BaZrPt6 (space group P4/mmm) | ML-DFT (r2SCAN) | unscreened intraband plasma energy: 3.7 eV
Cu5ZnAl2 (space group I4/mmm) | ML-DFT (r2SCAN) | unscreened intraband plasma energy: 8.4 eV
Cu6Ni2Se (space group P1) | ML-DFT (r2SCAN) | unscreened intraband plasma energy: 3.8 eV
Zr3PtRh2Al3 (space group P-62m) | ML-DFT (r2SCAN) | unscreened intraband plasma energy: 3.5 eV